Q: What does ML-r2SCAN give for Ge3O4 (Pbam)?
A: The lattice vibrational free energy at 50 K is 64.0 meV/atom.

Q: What does ML-r2SCAN give for tetragonal Ti5RuRh4 (P4/mmm, no. 123)?
A: The largest principal plasma frequency is 5.35 eV.

Task: estimate the ML-r2SCAN result for Ta4Rh5Pt (P-1).
Answer: reflectance (λ = 450 nm) 55.4 %

Q: What does ML-r2SCAN give for rhombohedral ScPtPd (R3m, no. 160)?
A: The total DOS at the Fermi energy is 0.418 per eV per atom.

Task: estimate the ML-r2SCAN result for monoclinic CuBi35Sb5Te32Pt (Pm, no. 6).
Answer: crystal binding energy relative to isolated atoms 2.56 eV/atom

Q: What does ML-r2SCAN+rVV10 give for TiN(001) on ReO3(110) (rhenium trioxide structure)?
A: The interfacial separation is 1.79 Å.

Task: estimate the ML-r2SCAN result for tetragonal Ca4LaSn5 (P4/mmm, no. 123).
Answer: universal anisotropic index 0.79

Task: estimate the ML-r2SCAN+rVV10 shifted to the HSE06 gap result for monoclinic Sr5Li2Sc4PaSe14 (C2/m, no. 12).
Answer: α at 589 nm (direct transitions only) 0.9 per μm